Within ML-r²SCAN, K6Zn13O16 (space group P-43n, cubic) is found to have a bulk modulus B of 100 GPa.

Within ML-r2SCAN+rVV10, Ni2GeSe3 (space group Pm, monoclinic) is found to have a bulk modulus B of 82 GPa.